Estimates for ideal, clean interfaces

Ce(001) on O-ended PdCoO2(0001) (delafossite structure)
functional: estimated r2SCAN+rVV10
remark: this method has passed no lab check, and failed one on pairs that react
work of separation W_sep: 5.43 J m⁻²

Fm-3m VH2(111)/4H SiC(0001)B
functional: estimated r2SCAN+rVV10
remark: this method failed a lab check: work of separation
work of separation W_sep: 3.53 J m⁻²